Estimates for ideal, clean interfaces

Compound	Method	Remark	Separation work [J/m2]
hexagonal SrPd5 (0001)/orthorhombic WTe2 (001) junction	ML-estimated r2SCAN+rVV10	-	1.52
P21/c As2Se3(010) on I-42d CdSnAs2(110)	ML-estimated r2SCAN+rVV10	-	0.37
tetragonal NdOBr (001)/orthorhombic InS (100) junction	ML-estimated r2SCAN+rVV10	-	0.23
orthorhombic Pd2B (010)/tetragonal CrO2 (100) junction	ML-estimated r2SCAN+rVV10	-	1.49
P4/mmm FePt(001) on Fm-3m HfN(100)	ML-estimated r2SCAN+rVV10	-	2.84
I4/mmm La2O2Te(102) on I4/mmm K2MgH4(001)	ML-estimated r2SCAN+rVV10	-	0.4
cubic LiZn (100)/monoclinic ZrS3 (001) junction	ML-estimated r2SCAN+rVV10	this method failed a lab check: work of separation	1.13
cubic CoSi2 (110)/tetragonal RuO2 (110) junction	ML-estimated r2SCAN+rVV10	-	2.87
orthorhombic FeAl6 (111)/cubic Cr (110) junction	ML-estimated r2SCAN+rVV10	-	3.83
Fm-3m CaF2(110) on P-4m2 AlGaAs2(100) [zincblende (110)]	ML-estimated r2SCAN+rVV10	-	1.2
tetragonal BaSrTi2O6 (100) [perovskite (110)]/orthorhombic GdScO3 (100) junction	ML-estimated r2SCAN+rVV10	-	2.8
tetragonal ZrSiS (001)/hexagonal VP (10-10) junction	ML-estimated r2SCAN+rVV10	-	0.36
hexagonal ZrTe (10-11)/cubic YNi2 (100) junction	ML-estimated r2SCAN+rVV10	-	2.81
hexagonal BaAg5 (10-10)/tetragonal BiOF (001) junction	ML-estimated r2SCAN+rVV10	this method failed a lab check: work of separation	0.75
tetragonal FeNi (101)/tetragonal CuInS2 (101) junction	ML-estimated r2SCAN+rVV10	this method failed a lab check: work of separation	1.98
tetragonal FePd (101)/cubic SrHg (100) junction	ML-estimated r2SCAN+rVV10	-	2.24
orthorhombic YSi (111)/rhombohedral Ba3P2O8 (01-15) junction	ML-estimated r2SCAN+rVV10	this method failed a lab check: work of separation	1.17
Pm-3m ThTe(111) on Pnma LaRhO3(110)	ML-estimated r2SCAN+rVV10	this method failed a lab check: work of separation	5.03
hexagonal VB2 (10-11)/cubic Ni3Si (110) junction	ML-estimated r2SCAN+rVV10	-	4.01
Im-3m Mo(110) on F-43m BN(100)	ML-estimated r2SCAN+rVV10	this method failed a lab check: work of separation	3.86
hexagonal Zr (10-10)/orthorhombic Ca2GeO4 (100) junction	ML-estimated r2SCAN+rVV10	this method failed a lab check: work of separation	1.61
Pm-3m NbRh3(110) on Ccce AuSn4(010)	ML-estimated r2SCAN+rVV10	-	3.37
cubic Ni3Si (111)/hexagonal C (0001) junction	ML-estimated r2SCAN+rVV10	-	0.4
hexagonal AlB2 (10-11)/orthorhombic PtGe2 (110) junction	ML-estimated r2SCAN+rVV10	-	1.91
P21/m ZrTe3(001) on C2/m NbAs2(20-1)	ML-estimated r2SCAN+rVV10	-	0.52
hexagonal Pt2Si3 (0001)/cubic TbN (100) junction	ML-estimated r2SCAN+rVV10	this method failed a lab check: work of separation	2.17
cubic Rb2TeCl6 (100)/rhombohedral BaSiF6 (10-10) junction	ML-estimated r2SCAN+rVV10	-	0.44
hexagonal Pt2Ge (10-11)/cubic PtIn2 (110) junction	ML-estimated r2SCAN+rVV10	-	2.45
Fm-3m DyH2(111) on Pna21 CdP2(100)	ML-estimated r2SCAN+rVV10	this method failed a lab check: work of separation	1.09
P21/m ZrSe3(001) on Pnma GdGaO3(110)	ML-estimated r2SCAN+rVV10	-	0.57
hexagonal MoN (10-10)/cubic SrHg (100) junction	ML-estimated r2SCAN+rVV10	-	2.19
cubic Cu (111)/tetragonal Ba2PbO4 (001) junction	ML-estimated r2SCAN+rVV10	this method failed a lab check: work of separation	1.06